Q: What does ML-r²SCAN+rVV10 with HSE06 band edges give for the CaO2(001)/BaSnO3(110) interface, coincidence cell 2?
A: The valence offset (film less substrate) is 1.12 eV.

Task: estimate the ML-r²SCAN+U+rVV10 result for V2OBr4 (space group No. 59).
Answer: energy of formation -1.40 eV per atom

Q: What does ML-r²SCAN give for GdIn(BO3)2 (space group No. 148) (remark: without LO-TO splitting)?
A: The top optical phonon is 1236 cm⁻¹.

Task: estimate the ML-r²SCAN result for a dilute Mo solute in Au (space group Fm-3m).
Answer: heat of solution from its element 1.35 eV

Q: What does ML-HSE06 give for a sodium bifluoride(01-15) slab (space group No. 166) (from the bulk band edges)?
A: The ionization potential is 10.25 eV.

Q: What does ML-r²SCAN with HSE06 band edges give for a Te self-interstitial in Al9ZnIn3Te19 (space group No. 216) (remark: further charges may be stable)?
A: The transition level above valence band (+1/0) is 0.48 eV.

Q: What does ML-r²SCAN give for ZnGeO2F (space group No. 11)?
A: The predicted band gap is 2.86 eV.

Task: estimate the ML-r²SCAN result for RbNbTeO6 (space group No. 46) (temp. 300 K).
Answer: isotopically pure lattice thermal conductivity 2.29 W/(m K)

Task: estimate the ML-r²SCAN result for V15WP64 (space group No. 5).
Answer: shear modulus 66 GPa

Q: What does ML-r²SCAN give for AlGaN2(000-1) with an Au3In overlayer?
A: The interface energy is 1.50 J/m².

Q: What does ML-r²SCAN give for Sr(HF2)F (space group No. 64)?
A: The energy of formation is -3.21 eV per atom.

Task: estimate the ML-r²SCAN+rVV10 with HSE06 band edges result for the interface between CuAu(101) and Sr-terminated SrHfO3(010) (orthorhombic perovskite type).
Answer: electron barrier 3.04 eV

Task: estimate the ML-HSE06 + SOC result for an In0.4375Ga0.5625As0.625P0.375/AlAs0.8125P0.0625Sb0.125 heterostructure, (001) orientation, at the in-plane lattice constant of GaAs (remark: this method failed a lab check).
Answer: hole barrier from the first layer into the second 0.24 eV

Q: What does ML-r²SCAN+rVV10 give for RbPbCuCl4 (space group No. 11)?
A: The mean electron mass is 0.82 electron masses.

Task: estimate the ML-r²SCAN+rVV10 result for the NbRuSb(110)/NaCl(100) interface, coincidence cell 2 (remark: this method failed a lab check).
Answer: work of separation 0.48 J/m²

Task: estimate the ML-r²SCAN+U result for the neutral O vacancy in K3Mg2O4 (space group No. 63) (O-rich limit).
Answer: defect formation energy 0.53 eV

Task: estimate the ML-r²SCAN result for a dilute Si impurity in ruthenium (space group No. 217).
Answer: heat of solution from its element -0.72 eV

Task: estimate the ML-r²SCAN result for a dilute Se impurity in indium (space group No. 141).
Answer: heat of solution from its element -0.12 eV

Q: What does ML-r²SCAN+U give for a barium molybdate(001) slab (space group No. 13) (from the bulk band edges)?
A: The ionization potential is 7.15 eV.

Q: What does ML-r²SCAN+rVV10 give for the Mo2N(001)/Dy2O2Te(103) interface (remark: this method failed a lab check)?
A: The work of separation is 1.68 J/m².

Task: estimate the ML model of a learned potential result for amorphous Si0.53Al0.42Ti0.05O1.79.
Answer: density 2.44 g/cm³

Q: What does ML-r²SCAN+rVV10 give for amorphous Hf81Na19 oxide (remark: a learned potential made the glass)?
A: The Young's modulus is 127 GPa.

Q: What does an ML model of a learned potential give for amorphous As25Si22Te38S15?
A: The density is 3.99 g/cm³.

Q: What does ML-r²SCAN give for a Ca2CuO2I(01-12) slab (space group No. 166)?
A: The surface energy is 0.43 J/m².

Q: What does ML-r²SCAN give for Rh3GeB (space group No. 127)?
A: The bulk modulus is 231 GPa.

Q: What does ML-r²SCAN give for Sr2La5Al5Zn8 (space group No. 194)?
A: The predicted band gap is 0.00 eV.

Q: What does ML-r²SCAN give for celsian-type BaAl2Ge2O8?
A: The mean electron mass is 0.46 electron masses.

Q: What does ML-r²SCAN give for TiZnInGa6Bi (space group No. 139)?
A: The bulk modulus is 66 GPa.

Q: What does ML-RPBE give for a Ca4Y4Ga3Pd3Au12(01-18) slab (space group No. 160)?
A: The adsorption energy of OH by RPBE is -1.46 eV.

Task: estimate the ML-r²SCAN+D4 result for the neutral N vacancy in W3SiN5 (space group No. 187) (N-rich limit).
Answer: defect formation energy 1.84 eV

Q: What does ML-HSE06 + SOC give for Al0.125Ga0.875As0.5625Sb0.4375/CdS0.75Te0.25 on GaAs(001) (remark: this method failed a lab check)?
A: The hole barrier from the first layer into the second is 1.04 eV.

Q: What does ML-HSE06 give for amorphous Ge0.46S0.38Bi0.16 (remark: a learned potential made the glass)?
A: The predicted gap without tail states is 1.63 eV.